At the ML-r2SCAN level, BeCo3O4(11-20) surface (space group R3m, no. 160) shows a surface energy per unit area of 1.2 J/m2.
According to ML-HSE06+SOC, the junction between GaAs1−xPx (x = 0.375) and In0.125Al0.5Ga0.375As, (110) orientation, at the in-plane lattice constant of In0.3125Ga0.6875P (remark: this method failed a lab check) has a CBO (second layer − the first layer) of -0.2 eV.